Surrogate-model predictions

Calculations on Zr migration by the interstitial mechanism in SiC [F-43m] (3C, charge 0) with ML-predicted HSE06 yield a migration barrier of 1.7 eV.
With ML-estimated HSE06, we obtain for Sr_Sc + V_Sc complex, q = -4 in Sc2O3 (bixbyite) a migration barrier of 2.78 eV.
With ML-HSE06, we obtain for a nearest-neighbor pair of a hydrogen atom at an interstitial site and selenium substituting for oxygen in monoclinic HfO2 (remark: shallow levels aren't counted) a location of ε(+1/-1) above the valence band edge of 4.04 eV.
With ML-predicted HSE06, we obtain for the Hf_Zr-In_Zr pair in monoclinic ZrO2 [P21/c] (remark: shallow levels aren't counted) a thermodynamic +1/0 level above the valence band of 0.41 eV.